ML-r2SCAN+rVV10 gives a film of BaTe(100) on Ac(100) (remark: this method failed a lab check) a work of separation of 0.8 J/m2.
ML-r2SCAN gives Y8In2Ga2Si11 in Fmmm, orthorhombic an estimated band gap of 0.0 eV.
ML-LDA predicts that the (001) surface of Zr2CuAl5 in Pbam has a WF of 4.4 eV.
ML-r2SCAN+rVV10, without spin-orbit coupling, averaged at 300 K, over all directions predicts that Na16LiAg7As8 in Cmcm, orthorhombic has a ⟨mh*⟩ of 0.8 m_0.
ML-HSE06 predicts that the point defect Al_Mg in MgHg2S3 in Imm2, orthorhombic (remark: further charges may be stable) has a trap level Et − Ev (+1/0) of 1.5 eV.
ML-r2SCAN predicts that crystalline NbZr on top of a-ZrO2 (remark: a learned potential made the glass; this method failed a lab check) has an effective gate work function φm,eff of 3.6 eV.
an ML model of a dielectric-dependent hybrid+SOC predicts that the PbTiO3/YInO3 heterojunction on SrTiO3(001) (remark: this method failed a lab check) has a band offset VBM(PbTiO3) − VBM(YInO3) of 1.0 eV.
ML-r2SCAN gives the (1 0 2) YMo2Fe2 surface in I4/mmm, tetragonal a WF of 3.7 eV.